The following values are all machine-learning estimates of the named functional's results, rather than calculations or measurements. Some random noise has been added.

If ML-estimated HSE06 hybrid DFT is used for antimony replacing silicon neighboring interstitial ruthenium in zinc-blende GeSi (ordered arrangement of the alloy atoms), the resulting binding energy E_b for neutral pair from neutral constituents (energy cost of separating the pair) is 0.3 eV.
For the pair binding energy (neutral pair from neutral constituents, positive means attraction) for Ta on Si's site next to interstitial Cu in zinc-blende SiGe (F-43m, an ordered alloy), the ML-estimated HSE06 hybrid DFT value is about 1.2 eV.
Using ML-estimated HSE06 hybrid DFT, we find that the neutral-interstitial binding energy for silicon (Si) containing the copper interstitial attached to the Se3V complex is about 2.2 eV.
ML-estimated HSE06 hybrid DFT predicts the cluster binding energy (isolated neutral vacancy and dopants minus the neutral cluster) for a vacancy decorated with two Zn and two Sn on adjacent substitutional sites in diamond-cubic Ge (Fd-3m) to be about 3.5 eV.
The value we adopt for the ML-estimated HSE06 hybrid DFT binding energy (neutral pair from neutral constituents, > 0 is attractive) of Cu on Ge's site next to interstitial Cr in diamond-cubic Ge (Fd-3m) is 2.2 eV.
Here the overall cluster binding energy (all species neutral, positive when more stable than the fully separated parts) for a vacancy whose nearest neighbours include three As and one N in germanium is given by ML-estimated HSE06 hybrid DFT as 6.25 eV.
We report the ML-estimated HSE06 hybrid DFT binding energy (positive if they attract) (between neutral defects) for a pair made of a substitutional vanadium impurity and a substitutional selenium impurity in Ge as 1.6 eV.
According to ML-estimated HSE06 hybrid DFT, the complex binding energy for neutral pair from neutral constituents (isolated defects minus complex) for a complex of Ga incorporated on the Ge sublattice and Cd incorporated on the Si sublattice (GaGe–CdSi) in zinc-blende SiGe (No. 216, atomically ordered alloy) equals 0.7 eV.
Checked the ML-estimated HSE06 hybrid DFT E_b for neutral pair from neutral constituents (> 0 is attractive) for the Na_Ge–W_Ge center in zinc-blende SiGe (F-43m, ordered alloy) and got about 1.1 eV.
The entry for a defect pair of vanadium on a lattice site and a Ni interstitial in diamond cubic Si records the ML-estimated HSE06 hybrid DFT association energy (positive means attraction) for neutral defects as 2.29 eV.
For the binding energy (positive if they attract) (between neutral defects) of In on Ge's site next to interstitial Ti in diamond-cubic Ge (Fd-3m), ML-estimated HSE06 hybrid DFT yields 1.6 eV.
For the binding energy (positive if they attract) (between neutral defects) for the Cl(i)-N(Ge) complex in diamond-cubic Ge, the ML-estimated HSE06 hybrid DFT value is 1.9 eV.
With the ML-estimated HSE06 hybrid DFT functional, the capture energy (drop in energy on adding one neutral interstitial to the neutral cluster) for an interstitial hafnium atom trapped by a single SbV defect in silicon works out to 3.2 eV.
Using ML-estimated HSE06 hybrid DFT, we find that the pair binding energy (> 0 is attractive) for neutral defects for a complex of a C substitutional on Ge and a Na substitutional on Si in zinc-blende SiGe (ordered arrangement of the alloy atoms) is 1.4 eV.
